Surrogate-model predictions

germanium (Ge), Bi on a lattice site paired with vanadium on a lattice site
functional: ML-predicted HSE
association energy for Bi_{Ge}^• + vanadium_{Ge}′ ⇌ (Bi_{Ge}–vanadium_{Ge})^× (positive if bound): 0.77 eV

silicon, Co at an interstitial site adjacent to H at an interstitial site
functional: surrogate HSE06
binding energy of the complex formed via Co_i(+1) + H_i(-1) → Co_i–H_i(0): 1.27 eV

zinc-blende GaAs, nearest-neighbor pair of interstitial Co and Si on the As site
functional: ML-HSE06
pair binding energy (Si_As(-1) + Co_i(+1) → Si_As–Co_i(0)): 0.48 eV

MgO in Fm-3m, interstitial palladium diffusion, rock-salt, charge +1
functional: estimated HSE06
energy barrier for diffusion (excluding formation): 0.43 eV

CuAu-I ordered InGaAs2, substitutional silver on the gallium sublattice paired with lanthanum on the gallium site, an ordered alloy
functional: ML-estimated HSE06
charge-conserving binding energy for Ag_Ga(-1) + La_Ga(0) → Ag_Ga–La_Ga(-1): 0.04 eV

wurtzite GaN in P63mc, complex of F substituting for N and one N atom in an interstitial position at nearest-neighbour separation
functional: estimated HSE06
remark: shallow levels aren't counted
transition level above valence band (+1/-1): 3.08 eV

baddeleyite-type HfO2, interstitial Be next to interstitial O
functional: surrogate HSE06
binding energy (positive if they attract) (Be_i(+2) + O_i(-2) → Be_i–O_i(0)): 1.69 eV

cubic BN, nearest-neighbor pair of a cobalt atom at an interstitial site and germanium in place of one boron atom
functional: surrogate HSE06
binding energy with the Fermi level at the conduction band's bottom: 1.64 eV

wurtzite ZnO in P63mc, nearest-neighbor pair of a Zn atom at an interstitial site and F in place of one O atom
functional: ML-estimated HSE06
remark: shallow levels aren't counted
transition level above valence band (+3/+1): 2.13 eV

beta-Ga2O3 in C2/m, Te at an O site beside a Lu_Ga substitution
functional: estimated HSE06
binding energy (positive if they attract) (between neutral defects): -0.11 eV

β-Si3N4, Fe atom at an interstitial site beside Ta on the Si site
functional: ML-HSE06
remark: shallow levels aren't counted
-2/-3 level relative to the VBM: 5.46 eV

SiC, -1 state of the Nb_C-V_C pair, 4H
functional: estimated HSE06
kinetic barrier to long-range diffusion: 4.76 eV

bixbyite Sc2O3, Ba on Sc's site next to Nb on Sc's site
functional: estimated HSE06
remark: shallow levels aren't counted
energy of the +3/+2 transition above the valence band top: 0.38 eV

bixbyite In2O3, Ba_In-S_O complex
functional: ML-HSE06
remark: shallow levels aren't counted
energy of the +3/+1 transition above the valence band top: 1.4 eV

alpha-Al2O3 in R-3c, P at a site normally held by Al and Be at a site normally held by Al side by side
functional: surrogate HSE06
binding energy (Fermi level at the valence band's top): -0.51 eV

zinc-blende InP, substitutional Al on the In site as a nearest neighbour of substitutional Ti on the In site
functional: ML-HSE06
reaction energy gain for Al_In(0) + Ti_In(0) → Al_In–Ti_In(0): -0.03 eV